Predictions of a model fitted to DFT (not simulated directly):

With ML-r²SCAN+rVV10, we obtain for the (0001) surface of Li2CaSn2Te4 (space group R-3m) an ionization energy of 3.9 eV. Calculations on the amorphous Ba$_{2}$P$_{2}$O$_{7}$/4H-SiC interface with ML-r²SCAN with hybrid band edges (remark: a learned potential made the glass; this method failed a lab check) yield a conduction-edge offset (Ba$_{2}$P$_{2}$O$_{7}$ relative to 4H-SiC) of 2.2 eV. Calculations on Gd15B5Te6Se9S15 (space group Cmce) with ML-DFT-r2SCAN yield an effective mass of a hole (m*$_{h}$) of 1.2 mₑ. Calculations on Fm-3m ThSe (100) on Fm-3m NdN (100) with ML-r²SCAN+rVV10 (remark: this method failed a lab check) yield a work of separation of 1.2 J/m2. Calculations on the monolayer PtS$_{2}$/NiSi$_{2}$ (111) interface with ML-r²SCAN+rVV10 with HSE06 band edges (remark: this method failed a lab check) yield an n-type Schottky barrier height of 0.9 eV. Calculations on AgGaSe2 (space group I-42d) (at 300 K) with ML-r²SCAN+rVV10 yield a lattice thermal conductivity without isotope scattering of 0.7 W/mK. With ML-DFT-HSE06, we obtain for melt-quenched amorphous Ga$_{0.11}$Sb$_{0.09}$Te$_{0.17}$S$_{0.63}$ (remark: a learned potential made the glass) a predicted energy gap excluding band tails of 1.6 eV. Calculations on vanadium replacing cerium in cubic CeO$_{2}$ (space group Fm-3m, No. 225) (growth conditions most conducive to defect formation) with ML-r²SCAN with HSE06 band edges (remark: further charges may be stable) yield a defect formation energy with E$_{F}$ halfway between the VBM and CBM of 2.0 eV.